## Fe$_3$WAuC$_4$ (iron tungsten gold carbide) (space group P-62m)
ML-r²SCAN results
resistivity ρ at 300 K: 40 μΩ·cm